Estimated by a model fitted to DFT

When PtSb(10-10) on a LiBr(100) substrate is calculated with surrogate r2SCAN+rVV10 (remark: this method failed a lab check: work of separation), the work of separation is 0.23 J m-2. We ran surrogate r2SCAN+rVV10 on Ca(001) on BaF2(110) (fluorite structure) (remark: this method failed a lab check: a work of adhesion's change between two substrates) and found that its work of separation is 0.61 J m-2. We ran surrogate r2SCAN+rVV10 on CoSn(20-21) on a Cu(100) substrate and found that its work of separation is 2.77 J m-2. When Pm-3m HoHg(111) on P63/mmc Zr3Al3C5(0001) is calculated with surrogate r2SCAN+rVV10, the work of separation is 2.32 J m-2.